Surrogate-model predictions

compound; space group; case; theory; remark; result
hexagonal La2O3; P-3m1, No. 164; pair made of a vanadium interstitial and a tungsten-for-lanthanum substitution; surrogate hybrid DFT (HSE06); shallow levels aren't counted; (1−/2−) double acceptor level below the conduction band 0.77 eV
beta-Si3N4; -; complex of Li on the Si site and O on the N site; estimated HSE06; shallow levels aren't counted; ε(0/-1) measured down from the conduction band edge 4.43 eV
zinc-blende GaAs; -; Hf at a site normally held by Ga next to the W-on-Ga substitution; estimated HSE06; shallow levels aren't counted; E_C − ε(+2/+1) 0.6 eV
wurtzite aluminum nitride; P6₃mc; complex formed by a vanadium interstitial and a N-site vacancy; estimated HSE06; shallow levels aren't counted; E_CBM - E(+/0) 1.83 eV
germanium; -; C_Ge-Se_Ge complex; ML-predicted HSE06; shallow levels aren't counted; charge transition level (+1/0) below the conduction band minimum 0.25 eV
bulk 2H-MoS2; -; nearest-neighbor pair of a tantalum atom occupying a molybdenum site and substitutional scandium on the molybdenum sublattice; estimated HSE06; shallow levels aren't counted; transition level below conduction band (-1/-2) 1.04 eV
rutile TiO2; -; one Si atom in place of a host O atom directly beside the O monovacancy; estimated HSE06; shallow levels aren't counted; transition level below conduction band (+6/+2) 0.94 eV
cuprite Cu2O; -; interstitial N atom paired with F at a site normally held by O at nearest-neighbour distance; ML-predicted HSE06; shallow levels aren't counted; E_C − ε(+1/0) 1.5 eV
monoclinic ZrO2; -; nearest-neighbor pair of carbon replacing an oxygen atom and barium in place of one zirconium atom; ML-HSE06; shallow levels aren't counted; charge transition level (+4/+2) below the conduction band minimum 2.46 eV
diamond; -; Si occupying one C site and interstitial F on neighbouring sites; ML-predicted HSE06; shallow levels aren't counted; E_C − ε(0/-1) 4.53 eV
silicon; -; one Lu atom in place of a host Si atom with substitutional Sb on the Si site as its nearest neighbour; surrogate HSE06; shallow levels aren't counted; energy of the +1/0 transition below the conduction band bottom 0.94 eV
HfZrO4; Pc; Ti_Hf-W_Hf pair, an ordered alloy; ML-estimated HSE06; shallow levels aren't counted; distance of the +4/+3 level below the conduction band 5.36 eV